lithium orthothioborate [Pnma] by ML-r2SCAN -> hole effective mass along the c axis 2.07 m_e
C₉H₂₁P [P1̄] by ML-r2SCAN+rVV10 -> hole effective mass along the c axis 5.6 m_e
K₂SeCl₂Br₄ [I4/m] by ML-r2SCAN+rVV10 -> hole effective mass along the c axis 0.89 m_e
rubidium strontium zinc chloride (RbSrZnCl₅) [C2/c] by ML-r2SCAN+rVV10 -> hole effective mass along the c axis 4.4 m_e
Rb₅IO₆ [R3̄c] by ML-r2SCAN -> hole effective mass along the c axis 11.7 m_e
K2SnSiTe4 [I-42m] by ML-r2SCAN+rVV10 -> hole effective mass along the c axis 1.00 m_e
lithium bromide [P6₃mc] by ML-r2SCAN+rVV10 -> hole effective mass along the c axis 2.18 m_e
MnCeIrO6 [P-31c] by ML-r2SCAN -> hole effective mass along the c axis 3.1 m_e
cesium yttrium iron chloride (CsYFeCl₆) [P3̄1c] by ML-r2SCAN+rVV10 -> hole effective mass along the c axis 47 m_e
potassium strontium iron oxide (KSrFeO₃) [Cmce] by ML-r2SCAN+U -> hole effective mass along the c axis 8.7 m_e
lead niobium oxide (PbNb₄O₁₁) [R32] by ML-r2SCAN -> hole effective mass along the c axis 4.6 m_e
C₆H₆AgN₃Te₄ [P2₁/c] by ML-r2SCAN+rVV10 -> hole effective mass along the c axis 0.78 m_e
PbAsO₂F [P1̄] by ML-r2SCAN -> hole effective mass along the c axis 2.02 m_e
barium calcium magnesium phosphide (BaCaMgP₂) [Cmc2₁] by ML-r2SCAN -> hole effective mass along the c axis 0.42 m_e
ordered Cd₀.₂Zn₀.₈Te [P3m1] by ML-r2SCAN -> hole effective mass along the c axis 3.4 m_e
molybdenum chromium oxide (Mo₃CrO₅) [I4/mcm] by ML-r2SCAN+U -> hole effective mass along the c axis 4.3 m_e
ordered CdSe₀.₂S₀.₈ [I4̄m2] by ML-r2SCAN -> hole effective mass along the c axis 1.34 m_e
vanadium chromium oxide (V₂CrO₈) [C2/m] by ML-r2SCAN -> hole effective mass along the c axis 1.69 m_e
RbBa4Tl2B8O18Br3 [P42nm] by ML-r2SCAN -> hole effective mass along the c axis 3.8 m_e
Rb₂GeTe₃O₁₂ [R3̄m] by ML-r2SCAN -> hole effective mass along the c axis 1.90 m_e
lithium tantalum niobium oxide (Li₈TaNbO₈) [I4/mmm] by ML-r2SCAN -> hole effective mass along the c axis 8.5 m_e
silver rubidium iodide (Ag₃RbI₄) [I4̄2m] by ML-r2SCAN+rVV10 -> hole effective mass along the c axis 1.32 m_e
barium niobium oxide (Ba₄Nb₂O₉) [P6₃/m] by ML-r2SCAN -> hole effective mass along the c axis 7.9 m_e
K₃AsF₈ [I4/mmm] by ML-r2SCAN -> hole effective mass along the c axis 11.8 m_e